Values estimated by a neural network for real and hypothetical materials (not calculations).

Formula & Functional & Interface dipole (ID) [eV] \\
\hline
tetragonal TiH$_2$(112) on top of cubic Si(100), coincidence cell 2 & ML-r²SCAN+rVV10 & -1.48 \\
C2/m Al2O3(100) on P42/ncm AuI(001) & ML-r²SCAN+rVV10 & -0.03 \\
trigonal Pr$_2$O$_2$S(0001) on top of orthorhombic LaYO$_3$(110) & ML-r²SCAN+rVV10 & 1.20 \\
P63/mmc Ti(10-10) on C2/m SrBi2O4(100) & ML-r²SCAN+rVV10 & 1.77 \\
hexagonal V$_2$AlC(0001) on top of orthorhombic CsPbBr$_3$(010) & ML-r²SCAN+rVV10 & -0.42 \\
hexagonal K$_3$As(10$\bar{1}$0) on top of S(10$\bar{1}$0) [P3$_1$21] & ML-r²SCAN+rVV10 & -2.33 \\
tetragonal CuGaS$_2$(101) on top of cubic BaSnO$_3$(110) & ML-r²SCAN+rVV10 & 0.75 \\
orthorhombic Y$_3$TaO$_7$(100) on top of tetragonal CuInSe$_2$(110) & ML-r²SCAN+rVV10 & -2.08 \\
orthorhombic Sc$_2$Te$_3$(001) on top of rhombohedral NaHF$_2$(01$\bar{1}$2) & ML-r²SCAN+rVV10 & 1.55 \\
R-3 ZnPdF6(01-12) on Fm-3m RbI(100) & ML-r²SCAN+rVV10 & 1.96 \\
cubic Ca(100) on top of tetragonal CdZnTe$_2$(001) [zincblende (100)] & ML-r²SCAN+rVV10 & -1.22 \\
tetragonal BaAl$_2$Te$_4$(100) on top of hexagonal WSe$_2$(0001) & ML-r²SCAN+rVV10 & -0.04 \\
Pnma LaInO3(110) on R-3 CrGeTe3(0001) & ML-r²SCAN+rVV10 & -0.04 \\
monoclinic Ga$_2$O$_3$(100) on top of orthorhombic CaCl$_2$(010) & ML-r²SCAN+rVV10 & -0.95 \\
P63/mmc Ti(10-10) on Fd-3m MgAl2O4(110) & ML-r²SCAN+rVV10 & 0.57 \\
cubic PrPt$_2$(100) on top of cubic CdO(100) & ML-r²SCAN+rVV10 & -0.39 \\